Approximate values from a learned model for known or invented materials (not first-principles results):

compound	space group	method	remark	result
tetragonal Mg₃Hg	P4₂/n	ML-r2SCAN	without LO-TO splitting	highest-frequency Γ mode without LO–TO splitting 260 cm^-1
amorphous SiO₂–HfO₂ dielectric stack incorporating a layer of Na–Mo–O with cation fractions of 75% Na and 25% Mo	-	ML-r2SCAN	a learned potential made the glass; this method failed a lab check; the HfO2 is largely crystalline	ΔV_th -1.397 V
Nb₃Rh on Si(111), with Er segregated at the interface	-	ML-r2SCAN with HSE06 band edges	this method failed a lab check; 4f levels left out	n-type Schottky barrier 0.32 eV
cubic Mn₉Fe₄Co₃B₂	Fm-3m	ML-r2SCAN	-	predicted energy band gap 0.00 eV
a-Al-La-Hf-O-N (cation ratio Al:La:Hf = 62:24:14, N/(N+O) = 0.13)	-	ML-r2SCAN+rVV10	a learned potential made the glass	energy of formation ΔE_f -3.16 eV/atom
monoclinic Na₂Mn₃VSn₂S₇	P2₁	ML-r2SCAN and r2SCAN+rVV10	-	static dielectric constant κ 18.3
PdS₂ monolayer in contact with Mo(111)	-	ML-r2SCAN+rVV10	-	work of adhesion W_adh for rigid separation 5.35 J m⁻²
interface between Lu₃Zr and a-SiO₂	-	ML-r2SCAN	a learned potential made the glass	work of adhesion W_ad for rigid separation 3.58 J m⁻²